Predictions of a model fitted to DFT for real and hypothetical materials (not calculations)

ML-r²SCAN gives the Pb4Hf3RuO12 (100) surface (space group Pm) a surface energy σ of 0.99 J/m^2.
ML-r²SCAN predicts that the Na3Nd4Ir2Pd2Pb5 (01-12) surface (space group P-3m1) has a surface energy σ of 0.75 J/m^2.
ML-r2SCAN+rVV10 predicts that the Ti6Al3Cu (110) surface (space group I4/mmm) has a surface energy σ of 2.10 J/m^2.
ML-r²SCAN predicts that the ordered RuGa0.25Al0.75 (112) surface (space group Pmmm) has a surface energy σ of 2.29 J/m^2.
ML-r²SCAN predicts that the Li2AgAl (100) surface (space group F-43m) has a surface energy σ of 0.96 J/m^2.
ML-r²SCAN gives the (10-12) surface of Ti2CuSr3 (space group P63/mmc) a surface energy σ of 0.49 J/m^2.
ML-r²SCAN gives the (10-14) surface of Ti3HgCdAlBC (space group R-3m) a surface energy σ of 1.59 J/m^2.
ML-r²SCAN gives the NbNiTa (010) surface (space group Amm2) a surface energy σ of 2.72 J/m^2.
ML-r2SCAN+rVV10 gives the (001) surface of P3S4O2F3 (space group Pnna) a surface energy σ of 0.13 J/m^2.
ML-r²SCAN gives the ordered Hf1.5Ti1.5Sn0.5Ge0.5P2 (10-10) surface (space group P63/mmc) a surface energy σ of 1.33 J/m^2.
ML-r²SCAN predicts that the Li5Cu4Cr3S12 (010) surface (space group P222) has a surface energy σ of 0.32 J/m^2.
ML-r²SCAN predicts that the Ag16BiAl15Te8S24 (1-10) surface (space group P1) has a surface energy σ of 0.43 J/m^2.
ML-r2SCAN+rVV10 gives the La6Sb5Te (131) surface (space group C2/m) a surface energy σ of 0.67 J/m^2.
ML-r²SCAN gives the MgCa2PF3 (001) surface (space group P4/mmm) a surface energy σ of 0.71 J/m^2.
ML-r²SCAN gives the Mg13In4Ga12 (411) surface (space group I-43m) a surface energy σ of 0.60 J/m^2.
ML-r²SCAN gives the Hg2GeTe4 (100) surface (space group I-4) a surface energy σ of 0.27 J/m^2.
ML-r²SCAN predicts that the (102) surface of ZrAs2 (space group Pnma) has a surface energy σ of 1.06 J/m^2.
ML-r²SCAN gives the YRePt (0001) surface (space group P-6m2) a surface energy σ of 1.83 J/m^2.
ML-r2SCAN+rVV10 predicts that the (031) surface of BaSrMnS3 (space group Cmcm) has a surface energy σ of 0.71 J/m^2.
ML-r²SCAN predicts that the Au2PdGe (110) surface (space group Fm-3m) has a surface energy σ of 0.72 J/m^2.
ML-r2SCAN+rVV10 gives the CaWN2 (10-10) surface (space group P63/mmc) a surface energy σ of 2.40 J/m^2.
ML-r²SCAN gives the Sn4Se9 (010) surface (space group Cmmm) a surface energy σ of 0.07 J/m^2.
ML-r²SCAN predicts that the WVC (10-1) surface (space group P2/m) has a surface energy σ of 2.75 J/m^2.
ML-r²SCAN predicts that a (110) slab of NaCa(BF4)(SO4) (space group Pmmn) has a surface energy σ of 0.31 J/m^2.
ML-r²SCAN gives the BaLaInTe2S2 (201) surface (space group P21) a surface energy σ of 0.40 J/m^2.
ML-r2SCAN+rVV10 gives the Ru2IrSe3 (10-12) surface (space group P63/mmc) a surface energy σ of 0.98 J/m^2.
ML-r²SCAN gives the LaZrTa3S11 (110) surface (space group C2) a surface energy σ of 0.26 J/m^2.
ML-r2SCAN+rVV10 gives the (10-14) surface of LiNdS2 (space group R-3m) a surface energy σ of 0.57 J/m^2.
ML-r²SCAN gives the ordered Ta0.5Nb1.5InC (10-11) surface (space group P3m1) a surface energy σ of 2.00 J/m^2.
ML-r²SCAN gives the Zr8Zn8Pd7Rh (001) surface (space group Amm2) a surface energy σ of 1.67 J/m^2.
ML-r²SCAN predicts that the Sr4PBr5 (100) surface (space group C2/m) has a surface energy σ of 0.20 J/m^2.
ML-r²SCAN predicts that the TlCoTe2 (01-13) surface (space group P-3m1) has a surface energy σ of 0.30 J/m^2.